At the ML-BEEF-vdW, on RPBE's structures level, Sc₂Se₃(101̄) (space group P2₁/m, No. 11) shows a ΔE_ads of H* (DFT, BEEF-vdW) of 1.04 eV.

According to ML-GGA-PBEsol, LaRhC₂ (space group Cc, No. 9) has an intrinsic resistivity at 300 K of 83 uOhm cm.

At the ML model of the study of adsorption in HSE06+D4 (starting from r²SCAN+rVV10's structures) level, NaNbO₃(100) (space group Amm2, No. 38) shows an O adsorption energy (HSE06+D4) of 3.08 eV.

At the ML-r²SCAN+rVV10 with HSE06 band edges level, the zirconium carbide (100)/1L bismuth selenide contact (remark: this method failed a lab check) shows a Schottky barrier to the conduction band of -0.85 eV.